Estimates, from a fitted model

Columns: ML-estimated Debye temperature [K]; ML-estimated melting point T_m [K]
CeW2Si2Ta is 310 2263
Ga2Ca3As4 is 290 1489
Tb2TlS2 is 200 1804
SrGa0.3Al0.7Ge is 280 1325
Pt2V2CeC (P4/mmm) is 310 1910
ZrNiTiNbHf is 260 1474
RhNdP3 (I4mm) is 380 1622
Ca2Cu2NiSe2O2 is 250 1462
Ni2Cr2Y2GeC3 is 420 1746
Y3EuP is 240 1684
HoZnAsO is 300 1864
Al1.2Pt2.8 is 300 1728
CuTe3.7Ir2S0.3 is 160 1243
Ag2IrHo is 230 1518
SnOPbSe is 180 1039
Ti2NiZr3 is 260 1369